Neural-network predictions for possibly hypothetical materials.

## Sr2Ca2Fe3Si2NiPd4 in Cm
ML-r2SCAN results
plasma energy: 2.36 eV

## orthorhombic Ag5 Sn1 Y6 in Immm, No. 71
ML-r2SCAN results
plasma energy: 3.12 eV

## tetragonal Cr1 Ge3 Pt4 Sr2 in P-4m2, No. 115
ML-r2SCAN results
plasma energy: 2.88 eV

## orthorhombic Au2 Te2 Y7 in Imm2, No. 44
ML-r2SCAN results
plasma energy: 2.07 eV